Estimates only: a machine-learned model predicted what each named method would give, and no value below is a calculation or measurement. Some random noise has been added.

Density functional theory with surrogate r2SCAN+rVV10 puts the work of separation (relaxed separated slabs minus the joined interface, per unit area, with the impurity on its preferred side) for an interface holding B at a coverage of 1/4 ML between Os(0001) and VB(111) (CrB structure) (remark: this method has passed no lab check, and failed one on pairs that react) at 5.4 J/m2.
When the 1NN complex of a single Co interstitial with Cl substituting for Si in Si (Fd-3m) is treated with surrogate HSE06, the defect binding energy (pair and separate parts all uncharged, positive means bound) is about 1.96 eV.
Turning to interstitial Zr in the first coordination shell of Hf on the Si sublattice in SiGe, ordered as zinc blende (the real alloy is random), the surrogate HSE06 pair dissociation energy (energy needed to split the neutral pair into isolated neutral defects) amounts to 1.2 eV.
In the case of a defect pair in WS2 (P63/mmc) with an interstitial Ru atom next to Ru at an interstitial site, the binding energy (cost of moving the two defects far apart, all species neutral) from surrogate HSE06 is 1.52 eV.
The neutral complex binding energy for the Co-on-Al substitution directly beside the La_Al substitutional defect in θ-Al2O3, according to surrogate HSE06, is 0.6 eV.
Density functional theory with surrogate r2SCAN+rVV10 puts the relaxed work of adhesion for a layer of TiAl(101) on a substrate of La2SiO5(-101) (X1 oxyorthosilicate structure) with a sheet density of 9.7e14 H atoms per cm² sandwiched between them (remark: this method failed a lab check: a work of adhesion's change between two substrates) at 0.8 J/m².
For As substituting for Si as a nearest neighbour of an interstitial Au atom in SiO2 (P3221) (remark: all defects neutral), the defect-pair binding energy expected from surrogate HSE06 is 4.0 eV.
